Estimates for ideal, clean interfaces

| Compound | Theory | Work of separation [J/m²] |
|---|---|---|
| α-Co₂Si (100) on a TiSi₂ (021) [Cmcm] substrate | surrogate r2SCAN+rVV10 | 4.87 |